These calculated values have been blurred a little, so none is exact

monoclinic HfO2 in P21/c, Li_i-S_O pair by approximate DFT-HSE06 (remark: some electrons of S_O–Li_i(0) may be the host's own; some electrons of S_O–Li_i(-1) may be the host's own; a level of S_O–Li_i may be missing) -> (−/0) acceptor level above the valence band 5.32 eV